Learned estimates of DFT results for materials that may not exist:

Ru$_{3}$Sc$_{2}$Zr (P$\bar{3}$m1, trigonal)
functional: ML-r2SCAN
rms Fermi velocity: 6.78 ×10⁵ m/s

GeTi (I4mm, tetragonal)
functional: ML-r2SCAN
longitudinal sound speed: 5.93 km/s

AgCl$_{6}$SbZn (P312, trigonal)
functional: ML-r2SCAN+rVV10
hole mass (in the ab plane): 1.62 m_e

Sm$_{6}$Mg$_{7}$Sn$_{8}$Pt (Immm, no. 71)
functional: ML-r2SCAN
Debye temperature: 279 K